Crystal  Space group  Case  Functional  Ionization energy [eV]
Ca₃Cl₂Fe₂Se₅  I4/mmm  (114) surface plane, from the bulk band edges  ML-HSE06  5.59